Surrogate-model predictions

1. TaN (10-10) (P-62m) on top of fcc Pt (111): ML-estimated r²SCAN+rVV10 work of separation 4.6 J/m²
2. cubic Ir (100) on top of orthorhombic Y3Ge5 (001): ML-estimated r²SCAN+rVV10 work of separation 4.5 J/m²
3. monoclinic TiO (201) on top of rhombohedral NaInSe2 (10-14): ML-estimated r²SCAN+rVV10 (remark: this method failed a lab check: work of separation) work of separation 2.1 J/m²
4. berlinite-type GaPO4 (01−12)–Ta (110) interface: ML-estimated r²SCAN+rVV10 (remark: this method failed a lab check: a work of adhesion's change between two substrates) work of separation 2.3 J/m²
5. tetragonal ZrH2 (112) on top of hexagonal BaNiO3 (11-20): ML-estimated r²SCAN+rVV10 (remark: this method failed a lab check: work of separation) work of separation 2.6 J/m²
6. cubic YZn (100) on top of kesterite Cu2ZnSnS4 (001): ML-estimated r²SCAN+rVV10 (remark: this method failed a lab check: work of separation) work of separation 3.5 J/m²
7. orthorhombic Co2Si (001) on top of trigonal Sm2O2S (01-11): ML-estimated r²SCAN+rVV10 (remark: this method failed a lab check: work of separation) work of separation 1.3 J/m²
8. rock-salt ThSe (100) on top of orthorhombic FeAl3Si2 (001): ML-estimated r²SCAN+rVV10 work of separation 2.2 J/m²
9. cubic YPt3 (111) on top of rocksaline MgMoN2 (0001): ML-estimated r²SCAN+rVV10 (remark: this method failed a lab check: work of separation) work of separation 3.5 J/m²
10. rhombohedral HgIn (01-12) on top of hexagonal Sr (0001): ML-estimated r²SCAN+rVV10 work of separation 1.6 J/m²
11. tetragonal MgAs4 (100) on top of cubic ZnSe (110): ML-estimated r²SCAN+rVV10 work of separation 0.5 J/m²
12. tetragonal CrO2 (101) on top of fluorite-type PtIn2 (111): ML-estimated r²SCAN+rVV10 work of separation 1.4 J/m²
13. P6/mmm TaB2(0001) on P-4m2 Si3Ge(112) [diamond structure (110)]: ML-estimated r²SCAN+rVV10 (remark: this method failed a lab check: work of separation) work of separation 4.1 J/m²
14. rock-salt ThSe (100) on top of tetragonal BaHfN2 (001): ML-estimated r²SCAN+rVV10 (remark: this method failed a lab check: work of separation) work of separation 1.2 J/m²
15. TaN (10-10) (P-62m) on top of orthorhombic LiC (101): ML-estimated r²SCAN+rVV10 (remark: this method failed a lab check: work of separation) work of separation 2.1 J/m²
16. orthorhombic ScGe2 (021) on top of rock-salt LiI (110): ML-estimated r²SCAN+rVV10 (remark: this method failed a lab check: work of separation) work of separation 0.5 J/m²